# Estimates from a network trained on simulations for materials that may not exist (not simulated directly)

formula; method; remark; effective metal work function [eV]
Zr3Mo/amorphous ZrO2 stack, with 2 O/nm² at the interface; ML-r²SCAN; "a learned potential made the glass; this method failed a lab check"; 3.6
Zn3Au/amorphous Al2O3 stack; ML-r²SCAN; "a learned potential made the glass; this method failed a lab check"; 4.0
largely disordered AuPt/amorphous ZrO2 stack, with 2 O/nm² at the interface; ML-r²SCAN; "a learned potential made the glass; this method failed a lab check"; 5.7
W3Nb/amorphous HfSiO4 stack; ML-r²SCAN; "a learned potential made the glass; this method failed a lab check"; 4.1
LaZn/amorphous ZrO2 stack; ML-r²SCAN; "a learned potential made the glass; this method failed a lab check"; 3.6
NbPd/amorphous HfO2 stack; ML-r²SCAN; "a learned potential made the glass; this method failed a lab check"; 4.1
largely disordered Ta3Ba/amorphous HfSiO4 stack; ML-r²SCAN; "a learned potential made the glass; this method failed a lab check"; 3.6
Pt3Ir/amorphous HfO2 stack, with 4.5 O/nm² at the interface; ML-r²SCAN; "a learned potential made the glass; this method failed a lab check"; 5.9
crystalline Ti3Ru/amorphous HfSiO4 stack, with 4.5 O/nm² at the interface; ML-r²SCAN; "a learned potential made the glass; this method failed a lab check"; 4.1
Tc3Al/amorphous Al2O3 stack; ML-r²SCAN; "a learned potential made the glass; this method failed a lab check"; 4.1
Re3Hf/amorphous HfSiO4 stack; ML-r²SCAN; "a learned potential made the glass; this method failed a lab check"; 4.1
Lu3Nb/amorphous SiO2 stack; ML-r²SCAN; "a learned potential made the glass; this method failed a lab check"; 3.3